Surrogate-model predictions

cubic BAs, Sr-O pair (Sr_B–O_As) by ML-estimated DFT-HSE06 → binding energy (positive if they attract) (O_As(0) + Sr_B(-1) → O_As–Sr_B(-1)) 2.29 eV
zinc-blende GaAs in F-43m, Re on Ga's site next to Zn on Ga's site by surrogate DFT-HSE06 → binding energy (positive if they attract) (between neutral defects) 0.98 eV
beta-Si3N4 in P63/m, Re on Si's site next to Sb on Si's site by ML-DFT-HSE06 → binding energy (positive if they attract) (Re_Si(-1) + Sb_Si(-1) → Re_Si–Sb_Si(-2)) 0.4 eV
3C-SiC in F-43m, Mo on Si's site next to a vacancy of Si by surrogate DFT-HSE06 → binding energy (positive if they attract) (Mo_Si(0) + v_Si(-1) → Mo_Si–v_Si(-1)) 1.19 eV
baddeleyite-type HfO2, Mn-In pair (Mn_i–In_Hf) by surrogate DFT-HSE06 → binding energy (positive if they attract) (Fermi level at the conduction band's bottom) 0 eV
ordered Hf0.5Zr0.5O2 in Pc, In-Be pair (In_Hf–Be_Zr), an ordered alloy by estimated DFT-HSE06 → binding energy (positive if they attract) (Be_Zr(0) + In_Hf(-1) → Be_Zr–In_Hf(-1)) 0.82 eV
GaN, Mo-C pair (Mo_Ga–C_N) by estimated DFT-HSE06 → binding energy (positive if they attract) (C_N(-1) + Mo_Ga(+2) → C_N–Mo_Ga(+1)) 1.67 eV
wurtzite ZnO, pair made of substitutional B on the Zn site and substitutional Fe on the Zn site by surrogate DFT-HSE06 → binding energy (positive if they attract) (B_Zn(+1) + Fe_Zn(0) → B_Zn–Fe_Zn(+1)) 0.16 eV